Machine-learning estimates for materials that may not exist (not simulated directly).

## Ba3Sb2O (Pbam), (111) surface, from the bulk band edges
ML-r2SCAN+rVV10 results
IP: 2.87 eV

## anti-Ruddlesden-Popper Ca4P2O (0 0 1), from the bulk band edges
ML-HSE results
IP: 3.90 eV

## monoclinic IrSb2 (0 0 1) (No. 14), from the bulk band edges
ML-HSE results
IP: 4.80 eV

## BaCa2Te3 (P-3m1), (10-10) surface, from the bulk band edges
ML-HSE results
IP: 4.00 eV

## tetragonal NaScSnO4 (1 0 2) (No. 129), from the bulk band edges
ML-r²SCAN results
IP: 5.99 eV

## orthorhombic K2LiTa3O9 (0 1 0) (No. 65), from the bulk band edges
ML-HSE results
IP: 6.46 eV

## monoclinic Sc8Nb2Cd2O19 (1 1 2) (No. 5), from the bulk band edges
ML-r²SCAN results
IP: 6.83 eV

## monoclinic Ge4Te2SeS (3 3 -1) (No. 9), from the bulk band edges
ML-r²SCAN results
IP: 4.64 eV

## monoclinic Na3NbO4 (0 1 0) (No. 13), from the bulk band edges
ML-r²SCAN results
IP: 5.25 eV

## CsNaRhTaO5 (P4/nmm), (001) surface, from the bulk band edges
ML-HSE results
IP: 2.88 eV

## monoclinic Ba2O3 (1 0 -1) (No. 14), from the bulk band edges
ML-HSE results
IP: 4.12 eV

## orthorhombic AgAs3O5 (0 1 0) (No. 33), from the bulk band edges
ML-HSE results
IP: 6.58 eV

## CaTiSi4S10 (P4/ncc), (001) surface, from the bulk band edges
ML-HSE results
IP: 6.05 eV

## hexagonal LaGaWO6 (21-30) (No. 176), from the bulk band edges
ML-r²SCAN results
IP: 7.46 eV

## triclinic SrNb2O6 (0 1 2) (No. 2), from the bulk band edges
ML-r2SCAN+U results
IP: 7.42 eV

## monoclinic HfSi2O6 (0 1 0) (No. 15), from the bulk band edges
ML-HSE results
IP: 8.82 eV

## trigonal Sr4SnTe5 (10-13) (No. 164), from the bulk band edges
ML-r²SCAN results
IP: 4.36 eV

## monoclinic GdTa3Rh2O12 (0 0 1) (No. 4), from the bulk band edges
ML-HSE results
IP: 7.28 eV

## monoclinic Y2Se2S (2 0 -1) (No. 12), from the bulk band edges
ML-HSE results
IP: 6.18 eV

## hexagonal Co2O2 (10-12) (No. 194), from the bulk band edges
ML-HSE results
IP: 5.66 eV

## triclinic PtCu2S4O16 (1 0 0) (No. 2), from the bulk band edges
ML-r2SCAN+rVV10 results
IP: 8.06 eV

## tetragonal AlNb2O6 (2 1 0) (No. 136), from the bulk band edges
ML-HSE results
IP: 5.42 eV

## cubic Cs2RbSbCl6 (1 1 1) (No. 225), from the bulk band edges
ML-r2SCAN+rVV10 results
IP: 4.97 eV

## monoclinic Sn3MoO6 (0 1 0) (No. 15), from the bulk band edges
ML-r2SCAN+rVV10 results
IP: 5.43 eV